Values estimated by a neural network (not calculations)

ML-r²SCAN run on amorphous SiO2 covered by AlAu (remark: a learned potential made the glass; this method failed a lab check) finished: metal gate effective work function = 4.17 eV
ML-r²SCAN run on TiV3O8 (Cm) finished: predicted energy band gap = 0.10 eV